Estimated by a model fitted to DFT

At the surrogate r²SCAN+rVV10 level, Bi₂O₂Te(103)/TiPtGe(110) shows a work of separation per unit area of 2.1 J m⁻².
According to surrogate r²SCAN+rVV10, Pb₂OClF(010)/AlInAs₂(001) [zincblende (100)] has a work of separation per unit area of 0.5 J m⁻².
According to surrogate r²SCAN+rVV10, AgScO₂(011̄2)/Li₃As(101̄0) has a work of separation per unit area of 0.7 J m⁻².
According to surrogate r²SCAN+rVV10, Co₂MnGa(110)/KPrTe₂(101̄4) (remark: this method failed a lab check: work of separation) has a work of separation per unit area of 1.2 J m⁻².
According to surrogate r²SCAN+rVV10, LaRh₂(110)/NbPd₃(101) has a work of separation per unit area of 4.1 J m⁻².
According to surrogate r²SCAN+rVV10, ThN(100)/BaF₂(110) (remark: this method failed a lab check: work of separation) has a work of separation per unit area of 0.7 J m⁻².
At the surrogate r²SCAN+rVV10 level, ThN(111)/NdAlO₃(101̄1) (remark: this method failed a lab check: work of separation) shows a work of separation per unit area of 1.8 J m⁻².
According to surrogate r²SCAN+rVV10, P63/mmc Hf(10-11) on I4/mmm Ba4Sb2O(101) (remark: this method failed a lab check: work of separation) has a work of separation per unit area of 1.3 J m⁻².
According to surrogate r²SCAN+rVV10, PdTe₂(0001)/Cr(110) has a work of separation per unit area of 2.3 J m⁻².
According to surrogate r²SCAN+rVV10, Fm-3m NdTe(100) on P-3m1 CaCd2Sb2(10-11) (remark: this method failed a lab check: work of separation) has a work of separation per unit area of 0.8 J m⁻².
At the surrogate r²SCAN+rVV10 level, ZnFe₂O₄(110)/LaOF(100) shows a work of separation per unit area of 1.4 J m⁻².
According to surrogate r²SCAN+rVV10, BaPd(010)/BAsO₄(100) (remark: this method failed a lab check: work of separation) has a work of separation per unit area of 1 J m⁻².
According to surrogate r²SCAN+rVV10, LuS(100)/RuAs₂(010) (remark: this method failed a lab check: work of separation) has a work of separation per unit area of 1.9 J m⁻².
At the surrogate r²SCAN+rVV10 level, Hf₂S(101̄2)/ScGe(111) shows a work of separation per unit area of 2.6 J m⁻².
At the surrogate r²SCAN+rVV10 level, VN(001) (rock salt type) covered by CoAl(110) (remark: this method has passed no lab check, and failed one on pairs that react) shows an interface separation energy of 2 J m⁻².
At the surrogate r²SCAN+rVV10 level, V₃Sb(100)/rhombohedral Ga₂O₃(101̄1) (remark: this method failed a lab check: work of separation) shows a work of separation per unit area of 3 J m⁻².